crystal; symmetry; theory; surface formation energy [J/m²]
ordered Ge0.9375Sn0.0625Ni (110); No. 225; ML-r²SCAN; 0.90